Estimates, from a fitted model

# ML-estimated band gap [eV]; ML-estimated heat conductivity [W/(cm K)]; ML-estimated T_m [kelvins]
Sr0.94Ba0.06O 5.5 0.0442 2500
Cu1 O4 Pb1 Si1 Sr4 1.2 0.0182 1600
Cu0.88Ga0.815Sn0.102Ge0.068S2 2.0 0.0291 1300
Y0.95Fe0.05O1.4H0.2 (space group No. 225) 3.3 0.0348 2200
Ba3Al2B4O12 5.9 0.0264 1600
Ga0.45In1.55Se3 2.0 0.0091 1100
Cu2.05Mn0.9016Zn0.0784Sn0.99Se4 1.2 0.0220 1000
Cu3PS0.64Se3.36 1.5 0.0143 990